These calculated values have been blurred a little, so none is exact

## ferroelectric orthorhombic HfO2, hydrogen–oxygen complex (H(i)–O(i))
approximate HSE06 results
transition level ε(-3/-1) measured from the VBM: 4.67 eV